Surrogate-model predictions

At the surrogate HSE06 level, C migration by the vacancy mechanism in Si (Fd-3m) (diamond-cubic, on Si's site, paired with a vacancy of Si, charge +2) shows a migration barrier of 2.51 eV.
According to ML-predicted HSE06, Si migration by the interstitial mechanism in Cu2O (Pn-3m) (cuprite, charge 0) has a migration barrier of 0.68 eV.
At the ML-estimated r2SCAN level, vacancy-mediated O diffusion on the Si sublattice in hexagonal SiC (silicon carbide) (P63mc) (4H, 1- charge state) shows a migration barrier of 5.13 eV.
According to surrogate r2SCAN, W migration by the vacancy mechanism in Y2O3 (Ia-3) (bixbyite, on Y's site, paired with a vacancy of Y, charge 0) has a migration barrier of 3.09 eV.
At the surrogate r2SCAN level, vacancy-mediated F diffusion on the P sublattice in cubic GaP (gallium phosphide) (F-43m) (zinc-blende, 1+ charge state) shows a migration barrier of 2.62 eV.
According to surrogate r2SCAN, vacancy-mediated As diffusion on the O sublattice in tetragonal HfSiO4 (hafnium silicate) (I41/amd) (zircon-type, 3+ charge state) has a migration barrier of 2.7 eV.
According to ML-estimated HSE06, diffusion of interstitial Pd in cubic GaSb (gallium antimonide) (F-43m) (zinc-blende, neutral charge state) has a migration barrier of 0.31 eV.
According to ML-HSE06, diffusion of interstitial Au in tetragonal ZrO2 (zirconium dioxide) (P42/nmc) (tetragonal, 3+ charge state) has a migration barrier of 2.38 eV.
According to ML-predicted r2SCAN, diffusion of interstitial Al in cubic ZnSe (zinc selenide) (F-43m) (zinc-blende, neutral charge state) has a migration barrier of 1.01 eV.
At the estimated HSE06 level, diffusion of interstitial Fe in cubic Ge (germanium) (Fd-3m) (diamond-cubic, 2+ charge state) shows a migration barrier of 0.5 eV.
According to ML-predicted HSE06, vacancy-mediated F diffusion on the S sublattice in cubic ZnS (zinc sulphide) (F-43m) (zinc-blende, 1+ charge state) has a migration barrier of 2.66 eV.
According to surrogate HSE06, diffusion of interstitial Zn in tetragonal ZrSiO4 (zirconium silicate) (I41/amd) (zircon-type, neutral charge state) has a migration barrier of 0.4 eV.